Estimates, from a fitted model

Each compound, then its ML-estimated Debye temperature [K]
Cs0.94Tl0.06Cl: 151
InS3Sb: 218
P4/nmm HoOSeSmTe: 214
MnPtP: 250
GePtTa: 253
BaSnP: 219
NaAl0.94Ga0.06Si: 373
P6/mmm AlGa2: 279
VCuCd6: 210
Ge7Tc4Ti3: 415
DyAs12Ru4: 353
NiS2Sr: 333
Co0.95Ni0.3Ge: 398
Ir4LaPd: 265
Fd-3m Ru2Sr: 216
Os4Sb12Y: 273
HfSe2S: 219
Ag2SnHgO4: 200
Mn2O4Rh: 429
Ag2GeHgS2Se2: 175
R-3 Cd2La2NiO12Te2: 389
Ce4N2O3: 339
AsGa8Lu2: 264
Sb2Sr: 203